{"compound": "BaNi3AgB", "space_group": "No. 205", "method": "ML-r²SCAN", "predicted band gap [eV]": 0.00}
{"compound": "monolayer MoSSe (Se side down) on RhTe2", "method": "ML-r2SCAN+rVV10 with HSE06 band edges", "remark": "this method failed a lab check", "electron barrier height [eV]": 1.19}
{"compound": "amorphous Fe66Cu14Hf20", "method": "ML-r²SCAN", "remark": "a learned potential made the glass", "formation energy relative to the pure elements [eV/atom]": 0.05}
{"compound": "lutetium niobate (LuNbO4)", "space_group": "No. 15", "system": "hafnium dopant on a lutetium site, at the allowed chemical potentials that minimize its formation energy", "method": "ML-r2SCAN with HSE06 band edges", "remark": "further charges may be stable", "defect formation energy with EF halfway between the VBM and CBM [eV]": -1.28}